Machine-learning estimates, not calculations

| crystal | method | remark | work of interfacial separation [J/m²] |
|---|---|---|---|
| P63/mmc Ti3AlC2(0001) on Pnma SnSe(100) | estimated r2SCAN+rVV10 | this method failed a lab check: work of separation | 2.82 |
| film of MoP2(111) on Ac(100) | estimated r2SCAN+rVV10 | - | 2.56 |